Rough figures, taken from calculations and perturbed at random.

System: Ta_{i} migration in GaN (P6_3mc, wurtzite, doubly positive, unpaired electrons: 1); functional: approximate hybrid DFT (HSE06); migration barrier in the (0 0 1) plane: about 1.0 eV.
Density functional theory with approximate DFT (r2SCAN) puts the migration barrier for 3D diffusion for vacancy-assisted diffusion of substitutional Cl on Se sites in ZnSe (F-43m, zinc-blende, singly positive) at about 2.30 eV.
With exchange and correlation described by approximate DFT (r2SCAN), the migration barrier for 3D diffusion for Cl migration by the vacancy mechanism in HfSiO4 (I41/amd, zircon-type, on O's site, paired with a vacancy of O, charge +3) is about 3.6 eV.
What does approximate DFT (r2SCAN) give for the migration barrier for 3D diffusion of C_{i} migration in Al2O3 (R-3c, corundum, net charge +4) (remark: r2SCAN's barrier changed by +0.65 eV from the smaller supercell to the larger, so it may not be converged in the cell's size)? 3.75 eV.
Approximate hybrid DFT (HSE06) migration barrier for 3D diffusion for Se migration by the vacancy mechanism in GaP (F-43m, zinc-blende, on P's site, paired with a vacancy of P, charge -2): about 2.79 eV.
For vacancy-assisted diffusion of substitutional Ru on Ir sites in Ir (Fm-3m, fcc), the migration barrier for 3D diffusion expected from approximate DFT (r2SCAN) is about 2.36 eV.
